Machine-learning estimates, not calculations

Q: What does ML-estimated HSE give for N_O-Lu_Hf in ferroelectric orthorhombic hafnia (remark: shallow levels aren't counted)?
A: The transition level ε(0/-1) measured from the VBM is 2.15 eV.

Q: What does surrogate HSE give for W_Zr-Ba_Zr in baddeleyite (zirconium dioxide)?
A: The complex binding energy ((Ba_Zr-W_Zr)^{•••} formed from Ba_Zr^{•} + W_Zr^{••}, isolated defects minus complex) is -0.17 eV.

Task: estimate the ML-estimated HSE result for Lu on Al's site next to interstitial C in α-Al2O3 (space group R-3c).
Answer: complex binding energy (E_F at the VBM, isolated defects minus complex) -0.06 eV

Task: estimate the ML-HSE result for interstitial Co diffusion in 3C-silicon carbide (space group #216) (net charge 0).
Answer: migration barrier 1.8 eV

Task: estimate the ML-estimated HSE result for Sr_Ga-I_N in gallium(III) nitride.
Answer: complex binding energy (E_F at the CBM, isolated defects minus complex) 0.74 eV

Q: What does ML-predicted HSE give for Se_As-Ag_Ga in gallium(III) arsenide?
A: The complex binding energy (neutral pair from neutral constituents, isolated defects minus complex) is 1.8 eV.

Task: estimate the surrogate HSE result for V_Ga-Re_Ga in monoclinic gallium(III) oxide.
Answer: complex binding energy ((Re_Ga-V_Ga)^{••} formed from Re_Ga^{•••} + V_Ga′, isolated defects minus complex) 2.48 eV

Q: What does estimated HSE give for Ge on Zr's site next to interstitial Cr in HfZrO4 (space group Pc) (an ordered alloy) (remark: shallow levels aren't counted)?
A: The transition level ε(+4/+3) measured from the VBM is 1.43 eV.

Q: What does surrogate HSE give for Fe on Al's site next to O on N's site in wurtzite AlN (space group P63mc)?
A: The complex binding energy (neutral pair from neutral constituents, isolated defects minus complex) is 3.11 eV.

Q: What does ML-HSE give for W_In-Sc_Ga in monoclinic IGZO (space group #10) (ordered arrangement of the alloy atoms)?
A: The complex binding energy (neutral pair from neutral constituents, isolated defects minus complex) is 0.08 eV.

Task: estimate the ML-estimated r²SCAN result for interstitial Fe diffusion in α-quartz silicon dioxide (space group #154) (net charge 0).
Answer: migration barrier 0.34 eV

Task: estimate the ML-estimated HSE result for Li_i-Cl_S in 2H-molybdenum disulphide (space group #194) (remark: shallow levels aren't counted).
Answer: transition level ε(+2/+1) measured from the VBM 0.54 eV

Q: What does estimated HSE give for Li_i-Cl_i in silicon (remark: shallow levels aren't counted)?
A: The transition level ε(+2/+1) measured from the VBM is 0.67 eV.